Estimates, from a fitted model

For each compound: ML-estimated dielectric constant; ML-estimated band gap energy [eV]; ML-estimated thermal conductivity [W/(m K)]
Sc0.12Al0.88As, 11.4, 2.08, 9
CaAl0.16Si1.92Co0.782Ni0.138O6, 8.3, 3.93, 3.7
NaVH3NO3, 6.4, 3.20, 1.9
Ba2In0.9Sr0.1NbMo0.02O6.06, 33.5, 3.54, 3.2
Sr5Ta1.1Nb2.9O15, 38.9, 4.02, 1.4
KBe2Cl5, 4.99, 7.65, 1.5
Al2MnPbO6, 17.1, 2.25, 3.2
Ba2Nb2HgBi2O11, 68, 2.89, 0.9
LiZnF3, 9.4, 7.84, 3.6
Ca2MgGe2O7, 12.8, 5.49, 2.4
K2Ba3V4O14, 10.3, 3.12, 1.6
Sm1.6La0.4Tc2O7 (space group Fd-3m, #227), 21.8, 1.25, 2.6
Gd2NiO4, 22.5, 3.54, 3.0
Ge0.8Pb0.2O1.968, 16.5, 3.22, 12
Co2AlMoO6, 16.2, 1.70, 4.0
PrFe2SbO6, 18.6, 1.67, 3.0